1. orthorhombic MnZnTe₂ in Pna2₁, orthorhombic: ML-r2SCAN+rVV10 electron effective mass along the c axis 2.31 m_0
2. monoclinic SrLaFeWO₆ in P2₁/m, monoclinic: ML-r2SCAN+U electron effective mass along the c axis 2.9 m_0
3. orthorhombic Cs₂P₂S₆ in Immm, orthorhombic: ML-r2SCAN+rVV10 electron effective mass along the c axis 1.02 m_0
4. orthorhombic MgZr₂O₅ in Cmcm, orthorhombic: ML-r²SCAN electron effective mass along the c axis 2.35 m_0
5. orthorhombic K₂CdGe₂O₆ in C222₁, orthorhombic: ML-r²SCAN electron effective mass along the c axis 0.43 m_0
6. tetragonal AgZn₂PS₄ in I-42m, tetragonal: ML-r²SCAN electron effective mass along the c axis 0.39 m_0
7. orthorhombic Cs₆H₄S in Cmcm, orthorhombic: ML-r2SCAN+rVV10 electron effective mass along the c axis 1.06 m_0
8. CdMnGeO4 in Imma: ML-r2SCAN+U electron effective mass along the c axis 0.277 m_0
9. tetragonal MgSb₂O₄ in P4₂/mbc, tetragonal: ML-r²SCAN electron effective mass along the c axis 0.76 m_0
10. orthorhombic Ag₈SiSe₆ in Pna2₁, orthorhombic: ML-r²SCAN electron effective mass along the c axis 0.152 m_0
11. Cs2FrHg2F7 in I4/mmm: ML-r²SCAN electron effective mass along the c axis 0.66 m_0
12. orthorhombic SrSe₂O₅ in Pbcn, orthorhombic: ML-r²SCAN electron effective mass along the c axis 1.37 m_0